Crystal  Symmetry  System  Method  Defect formation enthalpy ΔHf [eV]
Ca2Y3Be5B3O16  Cm  neutral missing O atom, O-rich  ML-DFT-r2SCAN  6.66
CoAg7Si8  P-1  neutral missing Co atom, Co-rich  ML-DFT-r2SCAN  1.98